Calculated results with some random noise added

approximate HSE06 hybrid DFT run on 3C-SiC, migration of the Al_{Si}–V_{Si} pair, q=-1 (remark: The program warned of excitonic_instability at the lowest form or on the highest hop, so an electronic state may not be the lowest; At the highest saddle the closed shell isn't the lowest electronic state; If the spin changes on the way, to 2 unpaired electrons, the barrier in r2SCAN could be as low as 4.79 eV; If the spin changes on the way, to 2 unpaired electrons, the barrier in HSE06 could be as low as 5.42 eV) finished: migration barrier in all three dimensions = 6.21 eV
approximate HSE06 hybrid DFT run on m-HfO2, N–Ta complex (N_{O}–Ta_{Hf}) finished: complex binding energy for (N_{O}–Ta_{Hf})^{0} formed from N_{O}^{1-} + Ta_{Hf}^{1+} (> 0 is attractive) = 0.36 eV
approximate HSE06 hybrid DFT run on GaN (gallium nitride), F–In complex (F_{N}–In_{Ga}) finished: complex binding energy for (F_{N}–In_{Ga})^{2+} formed from F_{N}^{2+} + In_{Ga}^{0} (> 0 is attractive) = 0.19 eV
approximate HSE06 hybrid DFT run on α-Al2O3 [R-3c], Cl on O's site next to Ga on Al's site finished: complex binding energy for neutral pair from neutral constituents (> 0 is attractive) = 1.27 eV
approximate HSE06 hybrid DFT run on β-Ga2O3 [No. 12], Zn–Zn complex (Zn_{Ga}–Zn_{Ga}) finished: complex binding energy for neutral pair from neutral constituents (> 0 is attractive) = 0.87 eV